To the reader: each result here is what a machine-learned model estimates the named functional would give, not a calculation or measurement. Some random noise has been added.

The table lists the surrogate HSE06 neutral-state binding energy for a complex of Pt at an interstitial site and the H interstitial at nearest-neighbour separation in SiGe (F-43m) as 1.9 eV.
In the surrogate r2SCAN+rVV10 description of Mg-ended aluminium diboride-type MgB2(0001) covered first with 12.3 atoms of F per square nanometre and then with AgMg(110) (remark: this method has passed no lab check, and failed one on pairs that react), the relaxed work of separation (cost per unit area of detaching the film, with the impurity on the more favourable face) is 0.4 J/m2.
For an extra F atom between lattice sites at the Si(111) face beneath a layer of Sr (remark: an idealized interface), the dopant segregation energy expected from surrogate r2SCAN is -4.7 eV.
The neutral-state binding energy obtained with surrogate HSE06 for a pair of adjacent defects in Ge (Fd-3m) comprising Co on a host lattice site and a substitutional Te atom is 1.99 eV.
This section concerns the nearest-neighbour configuration of the Te_Ge substitutional defect and a single Zr interstitial in Ge, whose binding energy (separated minus paired, all defects neutral) in surrogate HSE06 is 1.2 eV.
Note that the surrogate r2SCAN interfacial dopant segregation energy for one vanadium atom in an interstitial position located at the Si(111)/Lu3Si5 boundary (remark: an idealized interface) is -1.1 eV.
